# Predictions of a model fitted to DFT for real and hypothetical materials (not calculations)

1. Ca2AlSbO6 (space group P2_1/c): ML-r²SCAN polaron-renormalized electron effective mass 0.7 m₀
2. CaTm2O4 (space group Pnma): ML-r²SCAN bulk modulus under hydrostatic loading 128 GPa
3. gadolinium arsenate (GdAsO4) (space group P2_1/c), As vacancy defect (v_As), under the most favorable growth conditions for the defect: ML-r²SCAN with HSE06 band edges (remark: further charges may be stable) defect formation energy of the +2 charge state for EF at the valence band edge 0.8 eV
4. AgH4Cl5 (space group I4_1/a): ML-r²SCAN with spin–orbit coupling hole-band spin splitting 0.0 meV